Neural-network predictions for possibly hypothetical materials:

ML-HSE06+SOC predicts that an In0.375Ga0.625As0.8125P0.1875/In0.0625Ga0.9375As0.8125P0.1875 heterostructure, pseudomorphic on GaAs(001) (remark: this method failed a lab check) has a valence band offset Ev(In0.375Ga0.625As0.8125P0.1875) − Ev(In0.0625Ga0.9375As0.8125P0.1875) of 0.11 eV.
ML-HSE06+SOC predicts that an Al0.625Ga0.375Sb/In0.3125Ga0.6875Sb heterostructure, pseudomorphic on In0.3125Al0.6875Sb(110) (remark: this method failed a lab check) has a valence band offset Ev(Al0.625Ga0.375Sb) − Ev(In0.3125Ga0.6875Sb) of -0.24 eV.
ML-HSE06+SOC predicts that a GaSb/Al0.75Ga0.25Sb heterostructure, pseudomorphic on In0.0625Ga0.9375Sb(001) (remark: this method failed a lab check) has a valence band offset Ev(GaSb) − Ev(Al0.75Ga0.25Sb) of 0.36 eV.
ML-HSE06+SOC predicts that an Al0.75Ga0.25As/AlP heterostructure, pseudomorphic on In0.3125Al0.6875P(001) (remark: this method failed a lab check) has a valence band offset Ev(Al0.75Ga0.25As) − Ev(AlP) of 0.62 eV.